Estimates for ideal, clean interfaces

{"compound": "P-62m TaN(10-10) on F-43m BeSe(110)", "method": "estimated r2SCAN+rVV10", "remark": "this method failed a lab check: work of separation", "work of separation [J/m²]": 2.6}